Formula & Functional & Remark & Result \\
\hline
1L gallium telluride in contact with nickel disilicide (111) & ML-r2SCAN+rVV10 & - & work of separation without relaxation 0.31 J/m² \\
amorphous Cu64Au11La25 & ML-DFT-r2SCAN & a learned potential made the glass; the modulus is about 15% above a fully relaxed glass's & E-modulus 51.5 GPa \\